# ML estimates

We ran ML-r²SCAN+U on V6CdCu9K2O26 (Pm) (300 K) and found that its κ_lat without phonon-isotope scattering is 1.42 W/m·K. We ran ML-r²SCAN+rVV10 on non-crystalline Ge0.49Al0.32B0.19O1.745 (remark: a learned potential made the glass) and found that its formation energy is -2.27 eV per atom. When an oxygen vacancy defect (v_O) in Ca6SiO8 (Fm-3m) (under the most favorable growth conditions for the defect) is calculated with ML-r²SCAN with HSE06 band edges (remark: further charges may be stable), the midgap formation energy is -0.02 eV. When intermetallic Cr6NiIr27Pd2 (P2) is calculated with ML-DFT (LDA), the enthalpy of formation is -0.11 eV per atom. When Im-3m Nb(110) on C2/m As2Te3(001) is calculated with ML-r²SCAN+rVV10 with HSE06 band edges (remark: this method failed a lab check), the barrier height ΦBn is 0.09 eV. When the O–Pd antisite pair in palladium sesquioxide (P4132) (charge: 0) is calculated with ML-DFT-r2SCAN, the formation energy of a pair of neighbouring anti-site defects is 4.93 eV. We ran ML-HSE06, on the structure from r²SCAN+rVV10 on CoGa14AlO24 (cobalt gallium aluminum oxide) (P1) and found that its optical dielectric constant ε∞ calculated with HSE06 is 3.78. We ran ML-r²SCAN+rVV10 on the R-3 CrCl3(0001)/P63/m Si3N4(10-10) interface, fit 2 (remark: this method failed a lab check) and found that its W_sep is 0.32 J/m^2. We ran ML-DFT-r2SCAN on Pb2PtSr7S3O8 (R3c) (remark: without LO-TO splitting) and found that its highest-frequency Γ mode without LO–TO splitting is 565 cm⁻¹. When Zr2Ag on Ga2AsP(110) is calculated with ML-DFT-r2SCAN, the interface energy E_int is -1.03 J/m^2. When Ca5SnSb2Pd16 (P4/mmm) is calculated with ML-DFT-r2SCAN, the enthalpy of formation is -0.63 eV per atom. We ran ML-DFT-r2SCAN on a-Ca0.57Ti0.43 (remark: a learned potential made the glass) and found that its mass density (ρ) is 2.31 g cm⁻³. When a neutral selenium vacancy defect (v_Se) in Hg2Ca3Sb2Se2 (Pnnm) (selenium chemical potential at its upper limit) is calculated with ML-DFT-r2SCAN, the E_f is 3.93 eV. When Ba6Sr2Ge2PtO14 (C2) is calculated with ML-DFT-r2SCAN (remark: without LO-TO splitting), the highest-frequency Γ mode without LO–TO splitting is 754 cm⁻¹. When non-crystalline Si0.54Y0.36Mg0.1O1.72 is calculated with ML-DFT-r2SCAN (remark: a learned potential made the glass), the predicted band gap (tail states included) is 4.64 eV. When the Ga0.9375In0.0625As/Ga0.625Al0.375As heterojunction grown on GaAs(001) is calculated with ML-HSE06 + spin-orbit coupling (remark: this method failed a lab check), the CBO (Al0.375Ga0.625As relative to In0.0625Ga0.9375As) is 0.39 eV.